Neural-network predictions for real and hypothetical materials (not calculations).

BaZrO$_3$/KNbO$_3$, coherently strained to (001)-oriented PrScO$_3$ by an ML model of a dielectric-dependent hybrid + spin-orbit coupling (remark: this method failed a lab check) => valence band offset E$_v$(BaZrO$_3$) − E$_v$(KNbO$_3$) -0.43 eV
orthorhombic Ca$_3$TeSe$_2$ (No. 59), substitutional fluorine on the selenium site (F$_\text{Se}$) by ML-HSE06 (remark: further charges may be stable) => ε(+1/0) − E$_v$ 2.33 eV
monoclinic RhScSrS$_4$ (No. 11), substitutional silver on the strontium site (Ag$_\text{Sr}$) by ML-r²SCAN with HSE06 band edges (remark: further charges may be stable) => ε(+1/0) − E$_v$ 0.17 eV
LaAl$_{0.75}$Sc$_{0.25}$O$_3$/SrZr$_{0.5}$Hf$_{0.5}$O$_3$, coherently strained to (001)-oriented BaTiO$_3$ by an ML model of a dielectric-dependent hybrid + spin-orbit coupling (remark: this method failed a lab check) => conduction band offset E$_c$(SrZr$_{0.5}$Hf$_{0.5}$O$_3$) − E$_c$(LaAl$_{0.75}$Sc$_{0.25}$O$_3$) -0.33 eV
Hg8Ge (I4/mmm), (112) surface by ML-RPBE => electron work function 4.01 eV
tetragonal NiTaK$_2$As$_2$ (No. 115) by ML-r²SCAN+rVV10 => G-modulus 11.0 GPa
tetragonal Bi$_2$O$_2$Se(112) on cubic Rb$_2$PbCl$_6$(110) by ML-r²SCAN+rVV10 with HSE06 band edges => valence band offset E$_v$(Bi$_2$O$_2$Se) − E$_v$(Rb$_2$PbCl$_6$) 1.86 eV
orthorhombic MgGd$_2$CO$_6$ (No. 73) by ML-r²SCAN => G-modulus 59 GPa
hexagonal W$_3$Y$_2$N$_6$ (No. 193) by ML-r²SCAN => G-modulus 153 GPa
Pd2Ag3Au (P-3m1) by ML-r²SCAN => formation energy from the elements -0.09 eV/atom
rhombohedral V$_{21}$NbSe$_{37}$ (No. 166), (01$\bar{1}$8) surface by ML-r²SCAN+rVV10 => surface energy γ 0.61 J m-2
Zr(0001)/ML GaS contact by ML-r²SCAN+rVV10 => unrelaxed work of separation W$_{sep}$ 5.73 J m-2
orthorhombic Tl$_2$LiO$_3$ (No. 65) by ML-r²SCAN => bulk modulus 92 GPa
triclinic Mo$_5$Na$_4$O$_{17}$ (No. 2) by ML-r²SCAN => effective mass of electrons 13.9 mₑ
tetragonal TiCd$_3$O$_5$ (No. 129), (100) surface, from the bulk band edges by ML-HSE06 => valence band maximum below the vacuum level 6.31 eV
hexagonal CuSiO$_3$ (No. 189), (11$\bar{2}$1) surface, from the bulk band edges by ML-HSE06 => valence band maximum below the vacuum level 8.13 eV
Pa2BiSbSe8 (P-1), (1-20) surface by ML-r²SCAN => valence band maximum below the vacuum level 5.63 eV
triclinic C$_{26}$H$_{34}$Cl$_4$YOPPd (No. 1) by ML-r²SCAN+rVV10 => predicted bandgap energy 2.58 eV
RhSi on H-terminated diamond(110) by ML-r²SCAN => interfacial energy per unit area (γ$_{int}$) 0.80 J m-2
amorphous As–Te (59 at.% As and 41 at.% Te) by ML-r²SCAN+rVV10 (remark: a learned potential made the glass) => formation energy 0.13 eV/atom
orthorhombic Ga$_3$O$_3$N (No. 44), (001) surface, from the bulk band edges by ML-r²SCAN => valence band maximum below the vacuum level 8.07 eV
Ce2CoSe4 (P2_1, #4) by ML-DD-r²SCANH with spin-orbit coupling => predicted bandgap energy 1.44 eV
monoclinic Sc$_2$Zn$_2$O$_5$ (No. 7) by ML-r²SCAN => low-frequency dielectric constant 15.9
orthorhombic PbPdLa (No. 62) by ML-r²SCAN => G-modulus 25.9 GPa
cubic ZnY$_2$S$_4$ (No. 227), (331) surface, from the bulk band edges by ML-r²SCAN+rVV10 => valence band maximum below the vacuum level 5.46 eV
Hg2BeTe3 (Cmc21), Al on Be's site, in the growth that favours it most by ML-r²SCAN+rVV10 with HSE06 band edges (remark: further charges may be stable) => defect formation energy E^f for a mid-gap Fermi level 0.24 eV
trigonal VGa$_3$Ba$_3$Si$_2$O$_{14}$ (No. 150), (10$\bar{1}$0) surface, from the bulk band edges by ML-HSE06 => valence band maximum below the vacuum level 7.36 eV
orthorhombic Zn$_{15}$Y$_6$Ca$_3$Ge$_8$ (No. 63) by ML-r²SCAN => bulk modulus 77 GPa
P-3m1 Nd2O2S(0001) on Pna21 CdP2(110) by ML-r²SCAN+rVV10 (remark: this method failed a lab check) => ideal work of separation (W$_{sep}$) 0.60 J m-2
rhombohedral Sr$_7$ZrB$_6$O$_{18}$ (No. 148), substitutional nitrogen on the oxygen site (N$_\text{O}$) by ML-r²SCAN with HSE06 band edges (remark: further charges may be stable) => ε(0/-1) − E$_v$ 2.24 eV
amorphous Si-B-Al-O-N (cation ratio Si:B:Al = 58:32:10, N/(N+O) = 0.76) by ML-r²SCAN+rVV10 (remark: a learned potential made the glass) => mass density ρ$_m$ 2.73 g/cm³
cubic SnNiF$_6$ (No. 225) by ML-r²SCAN => effective mass of a hole (m*$_h$) 10.0 mₑ